Approximate values from a learned model for materials that may not exist (not first-principles results):

Task: estimate the ML-r2SCAN+rVV10 result for a film of Tl(0001) on YOF(0001) (rhombohedral oxyfluoride structure) (remark: this method failed a lab check).
Answer: work of separation 0.32 J/m²

Task: estimate the ML-DFT-r2SCAN result for ZrZnP (Pnma, #62).
Answer: shear modulus 65 GPa

Q: What does ML-r2SCAN with HSE06 band edges give for niobium on the barium site (Nb_{Ba}) in barium metaniobate (BaNb2O6) (P2_1/c, #14) (Δμ at the growth limit of lowest defect ΔHf) (remark: further charges may be stable)?
A: The formation energy with Fermi level in mid gap is -1.53 eV.

Q: What does ML-DFT-r2SCAN give for La3NTe (Cmcm, #63)?
A: The shear modulus is 31.0 GPa.